Estimated by a model fitted to DFT

Calculations on TiW(110) [bcc (110)] with an Ir$_{2}$Si(010) overlayer with estimated r2SCAN+rVV10 yield a work of separation W$_{sep}$ of 6.12 J m-2. Calculations on Pa-3 PdAs2(100) on Pm-3m SrMg(100) with estimated r2SCAN+rVV10 yield a work of separation W$_{sep}$ of 2.38 J m-2.